Surrogate-model predictions

formula	functional	remark	separation work [J/m2]
Ba₂ZnAs₂ (110) (Ibam) on AgLaOS (102) (P4/nmm)	ML-r2SCAN+rVV10	-	0.73
NiSi₂ (111) (Fm3̄m) on BAs (110) (F4̄3m)	ML-r2SCAN+rVV10	this method failed a lab check: work of separation	1.72
AgAlS₂ (101) (I4̄2d) on GeO₂ (100) (P4₂/mnm)	ML-r2SCAN+rVV10	-	0.47
Co₂FeAl (110) (Fm3̄m) on HgCdO₂ (100) (C2/m)	ML-r2SCAN+rVV10	this method failed a lab check: work of separation	2.36
FePt (001) (P4/mmm) on TbNiSb (100) (F4̄3m)	ML-r2SCAN+rVV10	this method failed a lab check: work of separation	3.28
Fe (110) (Im3̄m) on BaNiF₆ (112̄0) (R3̄m)	ML-r2SCAN+rVV10	this method failed a lab check: work of separation	2.37
HoHg (110) (Pm3̄m) on MgGeO₃ (110) (C2/c)	ML-r2SCAN+rVV10	this method failed a lab check: work of separation	1.75
Sc₃InN (110) (Pm3̄m) on AgCl (110) (Fm3̄m)	ML-r2SCAN+rVV10	this method failed a lab check: work of separation	2.21